Estimates from a network trained on simulations (not first-principles results).

Within ML-DFT (r2SCAN), a neutral vacant C site (Va(C)) in Ti4ZnC2 (space group P63/mmc) (C-rich) is found to have an E_f of 3.2 eV.
Within ML-r2SCAN+rVV10, CuInTa2S4 (space group P3m1) is found to have a ΔHf of -0.9 eV per atom.
Within ML-r2SCAN+rVV10, amorphous As20Se30Te31S19 (remark: a learned potential made the glass) is found to have a volumetric mass density of 4.6 g/cc.
Within ML-r2SCAN+rVV10, Pnnm Pd2B(101) on P63/m Si3N4(0001) (remark: this method failed a lab check) is found to have a separation work of 2.5 J m-2.
Within ML-DFT (r2SCAN), ZrNbBi2 (space group P4mm) is found to have an orientation-averaged linear expansion coefficient α(300 K) of 12 10⁻⁶/K.
Hg3Cr3Si2O16 (space group Cm) was studied in ML-r2SCAN+U, where its hole effective mass mh* equals 4 m_e.
monolayer MoSSe (Se side down) on a Hf(10-10) electrode was studied in ML-r2SCAN+rVV10 with HSE06 band edges (remark: this method failed a lab check), where its ΦBn equals 0.9 eV.
Within ML-HSE06 + SOC, the InGaAs (87.5% In)/InAlAs (56.25% In) heterojunction on a (110) InAs substrate (remark: this method failed a lab check) is found to have a hole barrier from In0.875Ga0.125As into In0.5625Al0.4375As of 0.1 eV.